Properties predicted by machine learning for known or invented materials:

Compound	Space group	System	Functional	Remark	Result
amorphous Si50N25H25 at 2.024 g/cm³	-	-	ML-r2SCAN+rVV10	a learned potential made the glass	ΔE<sub>f</sub> -0.3 eV/atom
Cu[B(OH)4]Br	P4/n	-	ML-r2SCAN meta-GGA	-	estimated energy gap 1.3 eV
Pd<sub>3</sub>Cu<sub>4</sub>Ag (109)	I4/mmm, #139	-	ML-r2SCAN meta-GGA	-	specific surface energy 1.5 J m⁻²
Cu3AsO4	Pmn21	(010) surface, from the bulk band edges	ML-r2SCAN meta-GGA	-	ionization potential (IP) 5.0 eV
a-Y<sub>0.36</sub>Ta<sub>0.35</sub>Si<sub>0.29</sub>O<sub>0.998</sub>N<sub>0.665</sub>	-	-	ML-HSE06 hybrid DFT	a learned potential made the glass	estimated gap with tail states 3.6 eV
Dy3Zn4Ni5Bi3	Cmce	(111) surface	ML-r2SCAN meta-GGA	-	E<sub>ad</sub> of H using r²SCAN -0.7 eV
Ge with an a-LuYO<sub>3</sub> overlayer	-	-	ML-r2SCAN with hybrid band edges	a learned potential made the glass; this method failed a lab check	conduction band offset (insulator relative to the semiconductor) 2.6 eV
Ca<sub>2</sub>Pa<sub>3</sub>Al<sub>18</sub>Ni<sub>3</sub>	P4mm, #99	-	ML-r2SCAN meta-GGA	-	E<sub>f</sub> -0.4 eV/atom
amorphous 40.2Al<sub>2</sub>O<sub>3</sub>–30.8Ta<sub>2</sub>O<sub>5</sub>–29.1HfO<sub>2</sub> (mol%)	-	-	ML-r2SCAN meta-GGA	a learned potential made the glass	dielectric constant κ (static) 14
Sc<sub>9</sub>V<sub>4</sub>B<sub>6</sub>N	P2, #3	-	ML-r2SCAN meta-GGA	-	estimated energy gap 0.0 eV
HfO<sub>2</sub> (010)	P2<sub>1</sub>/c, #14	from the bulk band edges	ML-HSE06 hybrid DFT	-	ionization potential (IP) 8.5 eV
Sr<sub>2</sub>TaN<sub>3</sub>	C2/m, #12	missing N atom	ML-HSE06 hybrid DFT	further charges may be stable	donor level (+/0) above E<sub>v</sub> 2.1 eV
cuprite (Cu<sub>2</sub>O)	-	-	ML-r2SCAN+U	without LO-TO splitting	highest-frequency Γ mode without LO–TO splitting 661 1/cm
Pt	Fm-3m	dilute Cr solute	ML-r2SCAN meta-GGA	-	E<sub>sol</sub> relative to the pure solute element -1.5 eV
La<sub>2</sub>GeS (105)	I4<sub>1</sub>/amd, #141	-	ML-r2SCAN+rVV10	-	specific surface energy 1.0 J m⁻²
P63/mmc GaS(0001) on Fm-3m BaF2(111)	-	-	ML-r2SCAN+rVV10 with HSE06 band edges	-	valence band offset of the film with respect to the substrate 3.0 eV
Ba3Ag2Sb4	C2/m	-	ML-r2SCAN+rVV10	-	E<sub>f</sub> -0.9 eV/atom
amorphous Si66Al34 oxynitride with 23% N	-	-	ML-r2SCAN+rVV10	a learned potential made the glass	Young's modulus E 125 GPa
a-Si<sub>0.77</sub>Al<sub>0.2</sub>Ti<sub>0.03</sub>O<sub>1.629</sub>N<sub>0.181</sub>	-	-	ML-HSE06 hybrid DFT	a learned potential made the glass	estimated gap with tail states 4.2 eV
bilayer Zr2S	-	-	ML-r2SCAN+rVV10	this method failed a lab check	work of adhesion (W<sub>ad</sub>) 0.44 J m⁻²
PdCuAs	Pnma, #62	-	ML-r2SCAN meta-GGA	-	E<sub>f</sub> -0.2 eV/atom
Ba<sub>3</sub>GeO<sub>4</sub>	R3m, #160	-	ML-r2SCAN, quasi-harmonic to first order	-	average linear CTE at room temperature (r2SCAN) 15 ppm/°C
Sr<sub>2</sub>IrO<sub>5</sub>	R3, #146	-	ML-r2SCAN meta-GGA	-	optical dielectric constant 5.6
type III KGdP<sub>4</sub>O<sub>12</sub>	-	-	ML-r2SCAN meta-GGA	-	average electron effective mass 38 m_0
amorphous Ni77Nb23 oxide	-	-	ML-r2SCAN meta-GGA	a learned potential made the glass	dielectric constant κ (static) 16
Ag<sub>2</sub>BNaAl<sub>4</sub>O<sub>12</sub>	P-1, #2	-	ML-HSE06 hybrid DFT	-	estimated energy gap 2.5 eV
Y<sub>4</sub>PtAg (100)	F-43m, #216	-	ML-r2SCAN meta-GGA	-	specific surface energy 1.2 J m⁻²
Al(001) on W2C(111) (ζ-Fe2N structure)	-	-	ML-r2SCAN+rVV10	this method failed a lab check	separation work 3.2 J m⁻²
Fm-3m La(100) on P63mc CdS(11-20)	-	-	ML-r2SCAN+rVV10 with HSE06 band edges	this method failed a lab check	Schottky barrier height for electrons 0.0 eV
Rb<sub>2</sub>FeS<sub>2</sub>	Ibam, #72	-	ML-r2SCAN meta-GGA	-	effective mass (holes) 15 m_0
Ba<sub>2</sub>PtO<sub>4</sub>	I4<sub>1</sub>/acd, #142	-	ML-r2SCAN meta-GGA	-	effective mass (holes) 2.2 m_0
Rb<sub>2</sub>K<sub>3</sub>TcO<sub>6</sub> (10-1)	C2/m, #12	-	ML-r2SCAN meta-GGA	-	specific surface energy 0.4 J m⁻²